Estimates for ideal, clean interfaces

compound & method & remark & work per unit area to separate the interface into two free surfaces [J m⁻²] \\
\hline
Th(100) grown on BaAgSb(10-10) & ML-r²SCAN+rVV10 & this method failed a lab check: work of separation & 1.1 \\
P63/mmc Tl(10-11) on Fm-3m ZrC(100) & ML-r²SCAN+rVV10 & - & 1.2 \\
InTe(100) grown on SrPd5(10-10) & ML-r²SCAN+rVV10 & - & 2.2 \\
R-3m SrSn2As2(0001) on Im-3m Ta(100) & ML-r²SCAN+rVV10 & - & 2.1 \\
P63/mmc Ti(0001) on P213 PdGa(100) & ML-r²SCAN+rVV10 & - & 3.6 \\
YbPd(111) grown on BaSiF6(11-20) & ML-r²SCAN+rVV10 & this method failed a lab check: work of separation & 0.7 \\
tetragonal YSi2(001) grown on MgCu2(100) & ML-r²SCAN+rVV10 & - & 2.6 \\
Ga2Se3(010) grown on cubic ZnS(110) & ML-r²SCAN+rVV10 & - & 1.1 \\